Rough figures, taken from calculations and perturbed at random

Crystal  Space group  System  Functional  Association energy (isolated defects minus complex) for W_Hf²⁺ + Zr_Hf⁰ → (W_Hf-Zr_Hf)²⁺ [eV]
monoclinic hafnium(IV) oxide  P2₁/c, No. 14  pair made of W replacing Hf and Zr replacing Hf  approximate HSE06  0.04